# Learned estimates of DFT results

compound & symmetry & theory & hole DOS mass mdh [m_0] \\
\hline
FePa4Sr2RbO14 & C2/m & ML-DFT (r2SCAN) & 5.6 \\
MgNa6O4 & P63mc & ML-DFT (r2SCAN) & 15.0 \\
AlLiCs2As2 & Ibam & ML-r2SCAN+rVV10 & 2.15 \\
Ca6Sr2As5F & P21 & ML-r2SCAN+rVV10 & 1.27 \\
CdSb2F12 & P-1 & ML-r2SCAN+rVV10 & 20.7 \\
Sn4SeS3 & P-4m2 & ML-DFT (r2SCAN) & 0.88 \\
ScMg3N3 & P1 & ML-r2SCAN+rVV10 & 3.67 \\
BiY6O6F9 & P63mc & ML-DFT (r2SCAN) & 4.9 \\
ZrAs2S7 & Pa-3 & ML-DFT (r2SCAN) & 6.5 \\
Li2EuBaTe2F2 & P4mm & ML-DFT (r2SCAN) & 35.2 \\
RuC4Pb4F6 & P-1 & ML-r2SCAN+rVV10 & 5.2 \\
Fe4Ti9Sc9Si2O32 & P-1 & ML-r2SCAN+U & 7.9 \\
C12H13N3O6 & P32 & ML-r2SCAN+rVV10 & 11.4 \\
C9H10BrNO4S & P-1 & ML-r2SCAN+rVV10 & 8.6 \\
ZrBaN2 & I212121 & ML-DFT (r2SCAN) & 2.27 \\
CuLi3O2 & P42/mnm & ML-DFT (r2SCAN) & 8.9 \\
Al3H18C18N7O18 & P-3m1 & ML-r2SCAN+rVV10 & 9.6 \\
Ti2Sr3O7 & I4/mmm & ML-DFT (r2SCAN) & 4.9 \\
YPbLiS3 & Cmcm & ML-DFT (r2SCAN) & 1.40 \\
PdBeF6 & P-31c & ML-DFT (r2SCAN) & 16.9 \\
Na6Ca2C4O16S & I-4 & ML-DFT (r2SCAN) & 17.3 \\
C7H14ClBr10O6Sm & P-1 & ML-r2SCAN+rVV10 & 8.4 \\
GaKSiF6 & P3m1 & ML-DFT (r2SCAN) & 9.4 \\
CrScK2S4 & C2 & ML-DFT (r2SCAN) & 3.08 \\
CrLiFr2H6 & P-3m1 & ML-DFT (r2SCAN) & 35.7 \\
PtSeS & Immm & ML-DFT (r2SCAN) & 1.79 \\
CsNaTi2O8 & P-3m1 & ML-DFT (r2SCAN) & 9.2 \\
CH3OTeCl & P21/c & ML-r2SCAN+rVV10 & 3.21 \\
K2CS3 & P63/mmc & ML-DFT (r2SCAN) & 3.04 \\
N2H8SnP4O13 & P-1 & ML-r2SCAN+rVV10 & 12.0 \\
La3O7P & C2/m & ML-DFT (r2SCAN) & 8.5 \\
Cd2ZnBe12Se15 & Pm & ML-r2SCAN+rVV10 & 1.36 \\